Estimated by a model fitted to DFT

estimated r2SCAN+rVV10 predicts that a Co2AlSi2(0001) (P-3m1)/Li2O(111) (Fm-3m) stack (remark: this method failed a lab check: work of separation) has a work of interfacial separation of 0.5 J/m². estimated r2SCAN+rVV10 gives a VP(10-10) (P63/mmc)/TmNiSb(100) (F-43m) stack (remark: this method failed a lab check: work of separation) a work of interfacial separation of 2.5 J/m². estimated r2SCAN+rVV10 gives a Mo2B(101) (I4/mcm)/LiZn(110) (Fd-3m) stack a work of interfacial separation of 3 J/m². estimated r2SCAN+rVV10 gives Mo(110) deposited on antifluorite-structured Li2O(111) (remark: this method failed a lab check: a work of adhesion's change between two substrates) a work of separation (WoS) of 0.8 J/m². estimated r2SCAN+rVV10 predicts that a BaMg2Sb2(10-11) (P-3m1)/CsAgO(110) (I4/m) stack has a work of interfacial separation of 0.6 J/m². estimated r2SCAN+rVV10 gives a SrNb4O6(001) (P4/mmm)/NbAu2(11-20) (P6/mmm) stack a work of interfacial separation of 1.7 J/m². estimated r2SCAN+rVV10 gives F-43m CdSe(110) on F-43m CuCl(110) a work of interfacial separation of 0.3 J/m². estimated r2SCAN+rVV10 predicts that P3121 GeO2(10-11) on Fm-3m CaO(100) has a work of interfacial separation of 1.8 J/m². estimated r2SCAN+rVV10 predicts that a Sr(10-10) (P63/mmc)/RbAgO(110) (I4/mmm) stack (remark: this method failed a lab check: work of separation) has a work of interfacial separation of 0.7 J/m². estimated r2SCAN+rVV10 predicts that a VB(010) (Cmcm)/AgInO2(01-12) (R-3m) stack (remark: this method failed a lab check: work of separation) has a work of interfacial separation of 2.7 J/m². estimated r2SCAN+rVV10 predicts that an Au(100) (Fm-3m)/CaHBr(001) (P4/nmm) stack (remark: this method failed a lab check: work of separation) has a work of interfacial separation of 0.3 J/m². estimated r2SCAN+rVV10 gives Pm-3m YPt3(110) on I-42d CuInS2(101) (remark: this method failed a lab check: work of separation) a work of interfacial separation of 2.3 J/m². estimated r2SCAN+rVV10 gives I4/mmm Na4OI2(001) on I4/mmm SnF4(001) a work of interfacial separation of 0.2 J/m². estimated r2SCAN+rVV10 predicts that P6422 TaSi2(0001) on C2/m CuAl(10-1) has a work of interfacial separation of 3.2 J/m². estimated r2SCAN+rVV10 predicts that a V6Si5(011) (Ibam)/Ni2Si(101) (Pnma) stack has a work of interfacial separation of 3.9 J/m². estimated r2SCAN+rVV10 predicts that Be(0001) on CoSi2(110) (fluorite structure) (remark: this method has passed no lab check, and failed one on pairs that react) has a work of separation (WoS) of 3 J/m².